Properties predicted by machine learning (not calculations).

formula, space group, functional, result
orthorhombic BeSc2Te4, "Pnma, No. 62", ML-r2SCAN, mean lattice thermal conductivity with one isotope of each element at 300 K by the Boltzmann equation in r2SCAN 3.9 W/(m K)
rutile-structured MgF2 (110) covered by Ir (001), -, ML-r2SCAN+rVV10 with HSE06 band edges, electron barrier 3.62 eV
cubic NaSc31Te32, "Pm-3m, No. 221", ML-r2SCAN+rVV10, shear modulus 37.5 GPa
SrGa2O4, P2/m, ML-r2SCAN+U, hole mass 2.73 m_e